These calculated values have been blurred a little, so none is exact

Crystal & System & Method & Migration barrier (along [0 0 1]) [eV] \\
\hline
polar orthorhombic HfO2 & interstitial Ag atom [0], unpaired electrons: 1 & approximate HSE06 & 1.21 \\